Estimated by a model fitted to DFT

α-quartz GeO2 (P3121), H interstitial next to an extra, interstitial H atom | ML-HSE06 | complex binding energy for total charge +2 -0.67 eV
4H-SiC, Sc in place of one C atom beside substitutional Be on the Si sublattice | ML-estimated HSE06 | binding energy (positive if they attract) (Be_Si(-1) + Sc_C(+2) → Be_Si–Sc_C(+1)) 3.41 eV
Cu2O, Mo atom at an interstitial site in the 0 charge state, cuprite | ML-predicted r2SCAN | activation energy for migration 0.69 eV
diamond, single Fe interstitial with interstitial Cl as its nearest neighbour | ML-HSE06 | reaction energy gain for Cl_i(+1) + Fe_i(+1) → Cl_i–Fe_i(+2) 0.21 eV
ZrO2 (P42/nmc), K(i) [+1], tetragonal | surrogate r2SCAN | migration energy 1.61 eV
anatase TiO2, +2 state of interstitially diffusing Mn | ML-estimated r2SCAN | migration enthalpy 0.77 eV
zinc-blende GaP (F-43m), Cu on Ga's site next to Te on P's site | ML-predicted HSE06 | binding energy (positive if they attract) (between neutral defects) 2.78 eV
SnO2, +1 state of Bi interstitial, rutile | ML-HSE06 | rate-limiting migration barrier 1.19 eV
zinc-blende BAs, +1 state of interstitial Y | surrogate r2SCAN | rate-limiting migration barrier 2.35 eV
rock-salt MgO, B replacing a Mg atom paired with a C atom occupying an O site | ML-estimated HSE06 | stabilization energy of the pair in B_Mg(+1) + C_O(0) → B_Mg–C_O(+1) 1.97 eV
Ru (P63/mmc), F_Ru bound to a nearest-neighbour Ru vacancy, hcp | ML-estimated r2SCAN | migration barrier 1.54 eV
diamond cubic Si (Fd-3m), first-neighbour pair formed by an interstitial Na atom and F occupying one Si site | surrogate HSE06 | reaction energy gain for F_Si(0) + Na_i(+1) → F_Si–Na_i(+1) 0.89 eV
tungstenite (WS2) (P63/mmc), H_i defect and substitutional Al on the W site side by side | estimated HSE06 | binding energy, neutral complex from neutral partners 1.99 eV
CaF2 (Fm-3m), B on the Ca sublattice adjacent to O on the F sublattice | ML-predicted HSE06 | fixed-charge binding energy (q = +2) 0.67 eV
zinc-blende InP (F-43m), nearest-neighbour pair of the Mg_In substitutional defect and Na on the In sublattice | ML-HSE06 (remark: shallow levels aren't counted) | location of ε(-1/-2) above the valence band edge 0.49 eV
InGaZnO4 (P2/m), nearest-neighbour pair of the Be_Ga substitutional defect and a single Mn interstitial, an ordered alloy | ML-HSE06 | binding energy (positive if they attract) (Be_Ga(0) + Mn_i(+3) → Be_Ga–Mn_i(+3)) 2.2 eV
hafnon, HfSiO4, complex of substitutional indium on the hafnium sublattice and an Y_Si substitution | ML-predicted HSE06 (remark: shallow levels aren't counted) | location of ε(+1/0) above the valence band edge 0.55 eV
h-BN (P63/mmc), complex of a single B atom replacing N and substitutional As on the B site at nearest-neighbour separation | ML-predicted HSE06 | pair binding energy at total charge -2 2.46 eV
orthorhombic Si2N2O, Cu_Si-F_i pair | ML-estimated HSE06 | binding energy for E_F pinned at the valence band's top 1.13 eV
Y2O3 (Ia-3), Mn interstitial with charge +1, bixbyite | ML-r2SCAN | energy barrier for diffusion (excluding formation) 0.91 eV
germanium, single Te atom replacing Ge and substitutional Te on the Ge site side by side | ML-predicted HSE06 | binding energy for all-neutral constituents -0.13 eV
2H-AlN, As_N substitutional defect and Ti on the Al sublattice side by side | surrogate HSE06 (remark: shallow levels aren't counted) | E(+1/0) − E_VBM 3.54 eV
α-Al2O3, P at an Al site beside Hf replacing an Al atom | ML-HSE06 (remark: shallow levels aren't counted) | ε(-1/-3) referenced to the valence band edge 6.77 eV
ZnTe, interstitial N in the -2 charge state, zinc-blende | surrogate r2SCAN | rate-limiting migration barrier 1.04 eV
HfZrO4 (Pc), Fe substituting for Hf next to a vacancy left by a missing Hf atom, an ordered alloy | surrogate HSE06 | fixed-charge binding energy for Fe_Hf(+1) + v_Hf(0) → Fe_Hf–v_Hf(+1) 0.46 eV
α-quartz SiO2, extra, interstitial O atom beside a Cu atom occupying a Si site | estimated HSE06 (remark: shallow levels aren't counted) | energy of the -1/-2 transition below the conduction band bottom 3.58 eV
GaSb (F-43m), P_Ga–V_Ga pair with charge +1, zinc-blende | ML-predicted HSE06 | diffusion barrier 2.07 eV
HfO2, +2 state of Pd in interstitial configuration, polar orthorhombic | estimated r2SCAN | energy barrier for diffusion (excluding formation) 2.23 eV
β-Ga2O3, vacancy of O next to interstitial Cu | ML-HSE06 | binding energy for all-neutral constituents 0.96 eV
La2O3 (P-3m1), Re migration by the vacancy mechanism, hexagonal, on La's site, paired with a vacancy of La, charge +1 | ML-predicted r2SCAN | diffusion barrier 2.41 eV
InGaAs2 (P-4m2), migration of interstitial bismuth, ordered zinc-blende, charge +1 | ML-estimated r2SCAN | hopping barrier for long-range diffusion 0.9 eV
zinc-blende CdTe, single H interstitial next to the Al-on-Cd substitution | surrogate HSE06 (remark: shallow levels aren't counted) | charge transition level (+2/0) below the conduction band minimum 0.66 eV